Output of a DFT surrogate for real and hypothetical materials:

ML-r2SCAN gives MnGe2O6 (Pbcn, orthorhombic) (temperature: 300 K) a lattice thermal conductivity without isotope scattering of 24.9 W m⁻¹ K⁻¹.

ML-r2SCAN+rVV10 gives BaCdHgAsP (P-1, triclinic) a directionally averaged lattice thermal conductivity κl at 300 K for a monoisotopic composition (Peierls–Boltzmann equation, r2SCAN) of 1.08 W m⁻¹ K⁻¹.

ML-r2SCAN predicts that Sn7SiO16 (Immm, orthorhombic) (temperature: 300) has a directionally averaged lattice thermal conductivity κl at 300 K for a monoisotopic composition (Peierls–Boltzmann equation, r2SCAN) of 18.5 W m⁻¹ K⁻¹.

ML-r2SCAN gives the strontium lutetium uranium oxide Sr12Lu4U3O27 (P2_1/c, monoclinic) (temperature: 300 K) a lattice thermal conductivity without isotope scattering of 2.12 W m⁻¹ K⁻¹.

ML-r2SCAN+rVV10 gives BTe (R3m, rhombohedral) (temperature: 300 K) a lattice thermal conductivity without isotope scattering of 90 W m⁻¹ K⁻¹.

ML-r2SCAN gives C17H13FN2OS (P-1, triclinic) a directionally averaged lattice thermal conductivity κl at 300 K for a monoisotopic composition (Peierls–Boltzmann equation, r2SCAN) of 1.46 W m⁻¹ K⁻¹.

ML-r2SCAN gives Ni5Na3O15Cl (P6_3cm, hexagonal) (temperature: 300 K) a lattice thermal conductivity without isotope scattering of 2.91 W m⁻¹ K⁻¹.

ML-r2SCAN predicts that the calcium bismuth telluride Ca2Bi2Te5 (P-3m1, trigonal) (temperature: 300 K) has a lattice thermal conductivity without isotope scattering of 1.78 W m⁻¹ K⁻¹.

ML-r2SCAN+rVV10 gives TaBe4Ag7Sn2S14 (Amm2, orthorhombic) (temperature: 300) a directionally averaged lattice thermal conductivity κl at 300 K for a monoisotopic composition (Peierls–Boltzmann equation, r2SCAN) of 0.56 W m⁻¹ K⁻¹.

ML-r2SCAN+rVV10 gives Mg2Sn2AsP3 (C2, monoclinic) (temperature: 300 K) a lattice thermal conductivity without isotope scattering of 15.3 W m⁻¹ K⁻¹.

ML-r2SCAN gives Lu4TiGe2O12 (Pmmn, orthorhombic) a directionally averaged lattice thermal conductivity κl at 300 K for a monoisotopic composition (Peierls–Boltzmann equation, r2SCAN) of 10.4 W m⁻¹ K⁻¹.

ML-r2SCAN+rVV10 gives the barium cadmium chloride Ba2CdCl6 (P2_1/c, monoclinic) (temperature: 300 K) a lattice thermal conductivity without isotope scattering of 0.74 W m⁻¹ K⁻¹.

ML-r2SCAN gives the calcium gallium oxide CaGa12O19 (P6_3mc, hexagonal) a directionally averaged lattice thermal conductivity κl at 300 K for a monoisotopic composition (Peierls–Boltzmann equation, r2SCAN) of 2.03 W m⁻¹ K⁻¹.

ML-r2SCAN gives Mg2SiSnAs2P2 (P2_1, monoclinic) a directionally averaged lattice thermal conductivity κl at 300 K for a monoisotopic composition (Peierls–Boltzmann equation, r2SCAN) of 13.3 W m⁻¹ K⁻¹.

ML-r2SCAN gives Ca3B2CN5 (Cmce, orthorhombic) a directionally averaged lattice thermal conductivity κl at 300 K for a monoisotopic composition (Peierls–Boltzmann equation, r2SCAN) of 4.2 W m⁻¹ K⁻¹.

ML-r2SCAN predicts that ZnGa2Cu2Te2AsS5 (P-1, triclinic) (temperature: 300) has a directionally averaged lattice thermal conductivity κl at 300 K for a monoisotopic composition (Peierls–Boltzmann equation, r2SCAN) of 2.64 W m⁻¹ K⁻¹.

ML-r2SCAN gives Bi4Te3Se3 (Cm, monoclinic) (temperature: 300 K) a lattice thermal conductivity without isotope scattering of 1.33 W m⁻¹ K⁻¹.

ML-r2SCAN+rVV10 gives Sn2SeS (P21/c) (temperature: 300) a directionally averaged lattice thermal conductivity κl at 300 K for a monoisotopic composition (Peierls–Boltzmann equation, r2SCAN) of 1.57 W m⁻¹ K⁻¹.

ML-r2SCAN predicts that intermetallic BaLi2 (Pnma, orthorhombic) (temperature: 300 K) has a lattice thermal conductivity without isotope scattering of 1.09 W m⁻¹ K⁻¹.

ML-r2SCAN+rVV10 predicts that the cadmium manganese telluride Cd3MnTe4 (Pmm2, orthorhombic) has a directionally averaged lattice thermal conductivity κl at 300 K for a monoisotopic composition (Peierls–Boltzmann equation, r2SCAN) of 4.5 W m⁻¹ K⁻¹.

ML-r2SCAN predicts that the magnesium calcium oxide Mg3Ca4O7 (R-3m, rhombohedral) (temperature: 300) has a directionally averaged lattice thermal conductivity κl at 300 K for a monoisotopic composition (Peierls–Boltzmann equation, r2SCAN) of 7.9 W m⁻¹ K⁻¹.

ML-r2SCAN predicts that intermetallic CsTl (Pmna, orthorhombic) has a directionally averaged lattice thermal conductivity κl at 300 K for a monoisotopic composition (Peierls–Boltzmann equation, r2SCAN) of 0.36 W m⁻¹ K⁻¹.

ML-r2SCAN+rVV10 gives SrMg2As2 (P-3m1) a directionally averaged lattice thermal conductivity κl at 300 K for a monoisotopic composition (Peierls–Boltzmann equation, r2SCAN) of 8.4 W m⁻¹ K⁻¹.

ML-r2SCAN gives Ag2HgSiSe2S2 (C2, monoclinic) (temperature: 300 K) a lattice thermal conductivity without isotope scattering of 0.32 W m⁻¹ K⁻¹.

ML-r2SCAN+U+rVV10 predicts that CoBr2 (cobalt(II) bromide) (P4_2/nmc, tetragonal) (temperature: 300 K) has a lattice thermal conductivity without isotope scattering of 2.88 W m⁻¹ K⁻¹.

ML-r2SCAN gives Gd2TiO5 (C2) (at 300 K) a lattice thermal conductivity without isotope scattering of 5.2 W m⁻¹ K⁻¹.

ML-r2SCAN+rVV10 gives Mg4CdGePS6 (C2/m, monoclinic) (temperature: 300 K) a lattice thermal conductivity without isotope scattering of 2.56 W m⁻¹ K⁻¹.

ML-r2SCAN gives the molybdenum magnesium oxide MoMgO4 (Pmn2_1, orthorhombic) a directionally averaged lattice thermal conductivity κl at 300 K for a monoisotopic composition (Peierls–Boltzmann equation, r2SCAN) of 4.2 W m⁻¹ K⁻¹.

ML-r2SCAN gives LaB2O4F (Pbca, orthorhombic) (temperature: 300 K) a lattice thermal conductivity without isotope scattering of 2.15 W m⁻¹ K⁻¹.

ML-r2SCAN predicts that LaIrSbO6 (P312) has a directionally averaged lattice thermal conductivity κl at 300 K for a monoisotopic composition (Peierls–Boltzmann equation, r2SCAN) of 5.8 W m⁻¹ K⁻¹.

ML-r2SCAN predicts that the gallium zirconium fluoride GaZr3F15 (R-3c, rhombohedral) (temperature: 300 K) has a lattice thermal conductivity without isotope scattering of 3.21 W m⁻¹ K⁻¹.

ML-r2SCAN+rVV10 predicts that the rubidium tin phosphide RbSnP (P6_3mc, hexagonal) has a directionally averaged lattice thermal conductivity κl at 300 K for a monoisotopic composition (Peierls–Boltzmann equation, r2SCAN) of 4.2 W m⁻¹ K⁻¹.